Predictions of a model fitted to DFT for materials that may not exist (not simulated directly):

With ML-DFT-r2SCAN, we obtain for the Bi3Ag/a-SiO2 interface (remark: a learned potential made the glass; this method failed a lab check) an effective work function of 4.07 eV.
With ML-DFT-r2SCAN, we obtain for crystalline Ir3Hf on amorphous HfO2 (remark: a learned potential made the glass; this method failed a lab check) an effective work function of 4.42 eV.
Calculations on ZnIr on amorphous Al2O3 with ML-DFT-r2SCAN (remark: a learned potential made the glass; this method failed a lab check) yield an effective work function of 4.10 eV.
With ML-DFT-r2SCAN, we obtain for the Mg3Ti/a-HfSiO4 interface (remark: a learned potential made the glass; this method failed a lab check) an effective work function of 3.68 eV.
With ML-DFT-r2SCAN, we obtain for the crystalline TiZrC2/a-ZrO2 interface, interfacial oxygen 4.5 nm⁻² (remark: a learned potential made the glass; this method failed a lab check) an effective work function of 3.52 eV.
Calculations on the VOs/a-Al2O3 interface with ML-DFT-r2SCAN (remark: a learned potential made the glass; this method failed a lab check) yield an effective work function of 4.18 eV.
With ML-DFT-r2SCAN, we obtain for the largely disordered Hf3Ru/a-ZrO2 interface (remark: a learned potential made the glass; this method failed a lab check) an effective work function of 3.61 eV.
With ML-DFT-r2SCAN, we obtain for the Sb3Pb/a-ZrO2 interface (remark: a learned potential made the glass; this method failed a lab check) an effective work function of 4.42 eV.
With ML-DFT-r2SCAN, we obtain for the MgSn/a-HfO2 interface (remark: a learned potential made the glass; this method failed a lab check) an effective work function of 3.39 eV.
Calculations on the crystalline TaZrN2/a-Al2O3 interface, interfacial oxygen 7 nm⁻² with ML-DFT-r2SCAN (remark: a learned potential made the glass; this method failed a lab check) yield an effective work function of 4.85 eV.
Calculations on the crystalline Ti3AlC4/a-Al2O3 interface, interfacial oxygen 7 nm⁻² with ML-DFT-r2SCAN (remark: a learned potential made the glass; this method failed a lab check) yield an effective work function of 4.38 eV.
With ML-DFT-r2SCAN, we obtain for Lu3In on amorphous ZrO2 with 2 O/nm² between them (remark: a learned potential made the glass; this method failed a lab check) an effective work function of 3.50 eV.
With ML-DFT-r2SCAN, we obtain for the SrPb/a-ZrO2 interface (remark: a learned potential made the glass; this method failed a lab check) an effective work function of 3.54 eV.
With ML-DFT-r2SCAN, we obtain for the crystalline ZrC/a-Al2O3 interface (remark: a learned potential made the glass; this method failed a lab check) an effective work function of 4.32 eV.
Calculations on the crystalline W3TiC4/a-Al2O3 interface with ML-DFT-r2SCAN (remark: a learned potential made the glass; this method failed a lab check) yield an effective work function of 4.18 eV.
With ML-DFT-r2SCAN, we obtain for largely disordered AuRu on amorphous HfO2 with 4.5 O/nm² between them (remark: a learned potential made the glass; this method failed a lab check) an effective work function of 5.69 eV.